According to ML-r2SCAN, amorphous SiO2/HfO2 with a mixed-oxide dipole layer (75% Sn, 25% Rb) (remark: a learned potential made the glass; this method failed a lab check; the HfO2 is largely crystalline) has a threshold voltage shift ΔV_th of -0.588 V.

According to ML-r2SCAN, amorphous SiO2/HfO2 with an oxide layer of 75% Mg and 25% Gd (remark: a learned potential made the glass; this method failed a lab check; the HfO2 is largely crystalline) has a threshold voltage shift ΔV_th of -0.375 V.

According to ML-r2SCAN, a-SiO2/a-HfO2 (Ce oxide layer, 10.9×10¹⁴ cations cm⁻²) (remark: a learned potential made the glass; this method failed a lab check; the HfO2 is largely crystalline) has a threshold voltage shift ΔV_th of -0.486 V.

At the ML-r2SCAN level, amorphous SiO2/HfO2 with a mixed-oxide dipole layer (75% Tb, 25% Ca) (remark: a learned potential made the glass; this method failed a lab check; the HfO2 is largely crystalline) shows a threshold voltage shift ΔV_th of -0.559 V.

According to ML-r2SCAN, amorphous SiO2/HfO2 with a mixed-oxide dipole layer (75% Tb, 25% La) (remark: a learned potential made the glass; this method failed a lab check; the HfO2 is largely crystalline) has a threshold voltage shift ΔV_th of -0.477 V.

According to ML-r2SCAN, amorphous SiO2/HfO2 with a mixed-oxide dipole layer (75% V, 25% Ba) (remark: a learned potential made the glass; this method failed a lab check; the HfO2 is largely crystalline) has a threshold voltage shift ΔV_th of -0.594 V.

According to ML-r2SCAN, amorphous SiO2/HfO2 with a mixed-oxide dipole layer (75% Tb, 25% Ba) (remark: a learned potential made the glass; this method failed a lab check; the HfO2 is largely crystalline) has a threshold voltage shift ΔV_th of -0.723 V.

According to ML-r2SCAN, amorphous SiO2/HfO2 with an oxide layer of 50% La and 50% Li (remark: a learned potential made the glass; this method failed a lab check; the HfO2 is largely crystalline) has a threshold voltage shift ΔV_th of -0.793 V.

According to ML-r2SCAN, amorphous SiO2/HfO2 with a mixed-oxide dipole layer (75% Na, 25% Po) (remark: a learned potential made the glass; this method failed a lab check; the HfO2 is largely crystalline) has a threshold voltage shift ΔV_th of -1.485 V.

According to ML-r2SCAN, amorphous SiO2/HfO2 with a mixed-oxide dipole layer (75% Ho, 25% Sn) (remark: a learned potential made the glass; this method failed a lab check; the HfO2 is largely crystalline) has a threshold voltage shift ΔV_th of -0.283 V.

According to ML-r2SCAN, amorphous SiO2/HfO2 with an oxide layer of 50% Dy and 50% In, at 3.6×10¹⁴ cations/cm² (remark: a learned potential made the glass; this method failed a lab check; the HfO2 is largely crystalline) has a threshold voltage shift ΔV_th of -0.249 V.

At the ML-r2SCAN level, amorphous SiO2/HfO2 with a mixed-oxide dipole layer (50% Ge, 50% W) (remark: a learned potential made the glass; this method failed a lab check; the HfO2 is largely crystalline) shows a threshold voltage shift ΔV_th of -0.198 V.

At the ML-r2SCAN level, amorphous SiO2/HfO2 with an oxide layer of 75% Ga and 25% Zr (remark: a learned potential made the glass; this method failed a lab check; the HfO2 is largely crystalline) shows a threshold voltage shift ΔV_th of 0.078 V.

At the ML-r2SCAN level, amorphous SiO2/HfO2 with a mixed-oxide dipole layer (75% B, 25% Po) (remark: a learned potential made the glass; this method failed a lab check; the HfO2 is largely crystalline) shows a threshold voltage shift ΔV_th of -0.756 V.

According to ML-r2SCAN, amorphous SiO2/HfO2 with a mixed-oxide dipole layer (50% In, 50% W) (remark: a learned potential made the glass; this method failed a lab check; the HfO2 is largely crystalline) has a threshold voltage shift ΔV_th of -0.205 V.

According to ML-r2SCAN, amorphous SiO2/HfO2 with a mixed-oxide dipole layer (75% Sn, 25% In) (remark: a learned potential made the glass; this method failed a lab check; the HfO2 is largely crystalline) has a threshold voltage shift ΔV_th of -0.043 V.

According to ML-r2SCAN, amorphous SiO2/HfO2 with a mixed-oxide dipole layer (75% Ba, 25% Sc) (remark: a learned potential made the glass; this method failed a lab check; the HfO2 is largely crystalline) has a threshold voltage shift ΔV_th of -1.135 V.

At the ML-r2SCAN level, amorphous SiO2/HfO2 with an oxide layer of 75% Mg and 25% In (remark: a learned potential made the glass; this method failed a lab check; the HfO2 is largely crystalline) shows a threshold voltage shift ΔV_th of -0.320 V.

At the ML-r2SCAN level, amorphous SiO2/HfO2 with a mixed-oxide dipole layer (75% P, 25% Mg) (remark: a learned potential made the glass; this method failed a lab check; the HfO2 is largely crystalline) shows a threshold voltage shift ΔV_th of -0.414 V.

At the ML-r2SCAN level, amorphous SiO2/HfO2 with a mixed-oxide dipole layer (50% Eu, 50% Tl) (remark: a learned potential made the glass; this method failed a lab check; the HfO2 is largely crystalline) shows a threshold voltage shift ΔV_th of -0.833 V.

According to ML-r2SCAN, amorphous SiO2/HfO2 with a mixed-oxide dipole layer (50% Ga, 50% Tm) (remark: a learned potential made the glass; this method failed a lab check; the HfO2 is largely crystalline) has a threshold voltage shift ΔV_th of -0.078 V.

At the ML-r2SCAN level, amorphous SiO2/HfO2 with a mixed-oxide dipole layer (75% Zr, 25% Sr) (remark: a learned potential made the glass; this method failed a lab check; the HfO2 is largely crystalline) shows a threshold voltage shift ΔV_th of -0.417 V.

At the ML-r2SCAN level, amorphous SiO2/HfO2 with a mixed-oxide dipole layer (75% Sr, 25% V) (remark: a learned potential made the glass; this method failed a lab check; the HfO2 is largely crystalline) shows a threshold voltage shift ΔV_th of -0.917 V.

At the ML-r2SCAN level, amorphous SiO2/HfO2 with a mixed-oxide dipole layer (50% Te, 50% Tc) (remark: a learned potential made the glass; this method failed a lab check; the HfO2 is largely crystalline) shows a threshold voltage shift ΔV_th of -0.506 V.